## VBiO5 (space group Pnma)
ML-r2SCAN+U results
energy distance to the next-lowest conduction band with the same spin orientation: 0.06 eV

## NpIPCl (space group Imm2)
ML-r2SCAN+rVV10 results
energy distance to the next-lowest conduction band with the same spin orientation: 0.03 eV

## Zr2CoBaO6 (space group P63/mmc)
ML-r2SCAN+U results
energy distance to the next-lowest conduction band with the same spin orientation: 0.10 eV

## ScVZn2O6 (space group P21/m)
ML-r2SCAN+U results
energy distance to the next-lowest conduction band with the same spin orientation: 0.03 eV